Ir₃₆ScGe₂₃ (R3, rhombohedral) | ML-DFT (r2SCAN) | predicted energy gap 0.00 eV
RuNa₃O₂ (P4/mbm, tetragonal) | ML-r²SCAN+U | predicted energy gap 0.90 eV
Pd₇Mo₂Y₅ (P1̄, triclinic) | ML-TASK | predicted energy gap 0.00 eV
VSc₈N₆ (R3̄, rhombohedral) | ML-DFT (r2SCAN) | predicted energy gap 0.00 eV